Estimated by a model fitted to DFT

## AlSb(111)B/BaSe3(100) interface
ML-predicted r2SCAN+rVV10 results
work of separation: 1.1 J m⁻²

## NbAs(101)/Cu(110) interface
ML-predicted r2SCAN+rVV10 results
work of separation: 2.6 J m⁻²

## Sn(100) in contact with TaB(111)
ML-predicted r2SCAN+rVV10 results
remark: this method has passed no lab check, and failed one on pairs that react
work of separation: 2.3 J m⁻²

## Ag(110)/VB2(10-12) interface
ML-predicted r2SCAN+rVV10 results
work of separation: 2.6 J m⁻²

## YSi(010)/SrMg(110) interface
ML-predicted r2SCAN+rVV10 results
work of separation: 1.1 J m⁻²

## MgAg(110)/t-HfO2(001) interface
ML-predicted r2SCAN+rVV10 results
remark: this method failed a lab check: work of separation
work of separation: 1.1 J m⁻²

## AuSn4(110)/NbP(001) interface
ML-predicted r2SCAN+rVV10 results
work of separation: 3 J m⁻²

## NbSi2(10-10)/PtP2(110) interface
ML-predicted r2SCAN+rVV10 results
remark: this method failed a lab check: work of separation
work of separation: 2.8 J m⁻²

## NaBiO3(0001)/Ca3Ti2O7(110) interface
ML-predicted r2SCAN+rVV10 results
work of separation: 0.7 J m⁻²

## Nb3Te(111)/LiGa(111) interface
ML-predicted r2SCAN+rVV10 results
work of separation: 2.5 J m⁻²

## Ti3O(0001)/HgPo(100) interface
ML-predicted r2SCAN+rVV10 results
work of separation: 3 J m⁻²

## Cu6Sn5(001)/Zr3Ge(100) interface
ML-predicted r2SCAN+rVV10 results
work of separation: 3 J m⁻²

## Pd(110)/MoP2(111) interface
ML-predicted r2SCAN+rVV10 results
work of separation: 3.7 J m⁻²

## Y2BiO2(001)/TiO(20-1) interface
ML-predicted r2SCAN+rVV10 results
work of separation: 1.9 J m⁻²

## VRh3(100)/TbHg(110) interface
ML-predicted r2SCAN+rVV10 results
work of separation: 3.5 J m⁻²

## Cu2HgSiSe4(110)/AlGaN2(010) [wurtzite (10-10)] interface
ML-predicted r2SCAN+rVV10 results
work of separation: 0.8 J m⁻²